| Crystal | Space group | Method | Remark | Estimated energy band gap [eV] |
|---|---|---|---|---|
| bismuth platinum oxide (Bi5Pt2O12) | C2/m, no. 12 | ML-HSE06 | - | 0.00 |
| RbBH3 | Pnnm, no. 58 | ML-HSE06 | - | 5.83 |
| CoThO3 | Pc | ML-HSEsol | - | 3.74 |
| barium sodium platinum oxide (Ba2NaPtO6) | Fm-3m, no. 225 | ML-HSE06 | - | 0.64 |
| MgIn4AsP5 | I-42m, no. 121 | ML-HSE06 | - | 1.02 |
| C8B12NCsO10 | P-1, no. 2 | ML-HSE06 | - | 3.10 |
| TaBi2Te6Se | P2/c, no. 13 | ML-HSE06 | - | 0.00 |
| ordered YZrOPI1.5Cl0.5 | C2/m, no. 12 | ML-HSE06 | - | 0.95 |
| Ac2PrCu3Te6 | P3 | ML-HSE06 | 4f levels left out | 1.44 |
| strontium calcium aluminum nitride (Sr2CaAl2N4) | C2/c, no. 15 | ML-HSE06 | - | 3.20 |
| yttrium magnesium oxide (Y2Mg2O5) | P2_1/m, no. 11 | ML-HSE06 | - | 5.16 |
| AcBe6SiCl4OF13 | P-1, no. 2 | ML-HSE06 | - | 6.91 |